Surrogate-model predictions

Q: What does estimated HSE06 give for O on C's site next to interstitial Li in 4H-SiC (P63mc) (remark: shallow levels aren't counted)?
A: The transition level above valence band (+3/+1) is 1.11 eV.

Task: estimate the ML-HSE06 result for Mo on Hf's site next to Si on O's site in monoclinic HfO2 (P21/c).
Answer: binding energy (positive if they attract) (between neutral defects) 1.99 eV

Task: estimate the ML-predicted HSE06 result for the (H<sub>i</sub> + Ni<sub>Al</sub>) complex in alpha-alumina (remark: shallow levels aren't counted).
Answer: transition level above valence band (-2/-3) 7.26 eV

Q: What does ML-predicted HSE06 give for the (Sn<sub>In</sub> + Na<sub>In</sub>) complex in monoclinic IGZO (P2/m) (an ordered alloy)?
A: The binding energy (positive if they attract) (Na_In(-2) + Sn_In(+1) → Na_In–Sn_In(-1)) is 0.79 eV.

Task: estimate the surrogate HSE06 result for Cd on Al's site next to interstitial Be in wurtzite AlN (P63mc) (remark: shallow levels aren't counted).
Answer: transition level above valence band (+1/-1) 4.46 eV

Task: estimate the ML-HSE06 result for Pt on Si's site next to Zr on Si's site in diamond cubic Si (Fd-3m).
Answer: binding energy (positive if they attract) (between neutral defects) 0.58 eV

Q: What does estimated HSE06 give for Ga on O's site next to Ge on Zr's site in monoclinic ZrO2 (P21/c) (remark: shallow levels aren't counted)?
A: The transition level above valence band (-1/-2) is 4.14 eV.

Task: estimate the estimated r²SCAN result for interstitial germanium diffusion in gallium arsenide (q = +4).
Answer: migration barrier 1.68 eV

Task: estimate the ML-predicted HSE06 result for the (Cr<sub>i</sub> + Br<sub>O</sub>) complex in low quartz (silica).
Answer: binding energy (positive if they attract) (Br_O(+1) + Cr_i(+2) → Br_O–Cr_i(+3)) -1.52 eV